Crystal & Symmetry & Functional & Drude plasma frequency [eV] \\
\hline
AuBe$_4$Pt$_3$Y$_2$ & P-4m2, tetragonal & ML-r²SCAN & 4.84 \\
N$_8$Nb$_2$Pt$_3$Re$_3$ & P-6m2, hexagonal & ML-r²SCAN & 3.56 \\